Estimates, from a fitted model

For each compound: ML-estimated formation enthalpy [eV per atom]; ML-estimated mean atomic volume [Å³]; ML-estimated volume modulus [GPa]
La2SiNi9 is -0.38, 14.37, 136
TbSeI is -1.92, 34.4, 24.0
Y2Sr2O5 is -3.55, 15.68, 110
VCo2HO5 is -1.71, 10.92, 91
Co4C3 is 0.14, 8.74, 245
HgCaO2 is -1.95, 16.65, 72
MoO7P2W is -2.13, 12.72, 93
Er4Nb7Si6 is -0.69, 18.41, 133